Ir₂₀Sc₁₅Ta₂Zr₃ (P4̄3n, no. 218) by ML-r²SCAN => 11 component of the elastic stiffness tensor in Voigt notation 258 GPa
ZnCdIn2Se5 (P-1), at 300 K by ML-r²SCAN+rVV10 => κL at 100 nm grain size 1.36 W/mK
LiMgZnGaO4 (Pc) by ML-r²SCAN => magnetic moment per atom 0.000 μB/atom
NbNd₃O₇ (C222₁, no. 20), at 300 K by ML-r²SCAN => off-diagonal contribution to lattice thermal conductivity in percent 23.3